Estimates for ideal, clean interfaces

Crystal & Functional & Remark & Work of separation (WoS) [J/m2] \\
\hline
hexagonal hafnium diboride (10$\bar{1}$1)/tetragonal CoGa$_{3}$(111) junction & ML-r²SCAN+rVV10 & - & 2.73 \\
trigonal tantalum hemicarbide (01$\bar{1}$1)/orthorhombic silicon diselenide (110) junction & ML-r²SCAN+rVV10 & this method failed a lab check: work of separation & 1.18 \\
cubic Ir$_{3}$Ge$_{7}$(100)/cubic silicon(100) junction & ML-r²SCAN+rVV10 & this method failed a lab check: work of separation & 2.5 \\
orthorhombic CaAg(001)/α-Al(111) junction & ML-r²SCAN+rVV10 & - & 1.66 \\